Estimates, from a fitted model

# ML-estimated c lattice parameter [Å]; ML-estimated formation enthalpy [eV/atom]
TbCl3O12 (#176): 6.09 -0.66
strontium copper nitride Sr2CuN2 (#139): 11.94 -0.61
Li2Te2Mo3O16 (#113): 11.90 -1.73
Ce-Li-Gd compound CeLiGd2 (#129): 8.78 -0.05
Sr-Mg-Pt compound SrMgPt (#194): 7.21 -0.71
EuGa6 (P4/nbm): 7.79 -0.36
TbCuAsO (P4/nmm): 8.97 -1.91
Ir2Ge3P6O25 (#163): 11.01 -2.03
vanadium molybdenum oxide VMoO3 (#148): 13.85 -2.26
K2Sn(AsSe3)2 (P-3): 9.68 -0.61
Ce-Zn-Fe compound Ce2Zn2Fe5 (#166): 11.19 -0.17
Sm-Ni-Os compound SmNi4Os (#191): 4.938 -0.22
lanthanum cadmium copper arsenide LaCdCuAs2 (#164): 7.05 -0.76
copper chromium tin sulfide CuCr2Sn2S2 (#166): 19.78 -0.44
Sc3Mn3Si5Rh7 (#194): 5.34 -0.88
Ho3Co29Si4B10 (#129): 6.68 -0.41
YbBr2Pd5 (I4/mmm): 12.69 -0.78
YbSrAsO (#166): 20.36 -2.37
lithium manganese telluride Li2MnTe2 (#141): 9.22 -0.90
Ba3ScB2.94N0.06O9 (#185): 10.80 -3.25
IrH11Ge5CaO (#148): 12.82 -0.27
praseodymium cobalt nickel phosphide Pr4Co1.97Ni0.03P5 (#164): 11.94 -1.34